{"compound": "Au in Ru at 550 K", "method": "ML-DFT-r2SCAN", "free energy change per solute atom on segregation from the bulk to grain boundaries [eV]": -0.71}